Machine-learning estimates, not calculations

{"formula": "R-3m PtCoO2(0001) on R-3 ZnTiO3(10-14)", "xc": "ML-predicted r²SCAN+rVV10", "remark": "this method failed a lab check: work of separation", "work of separation [J/m²]": 2.61}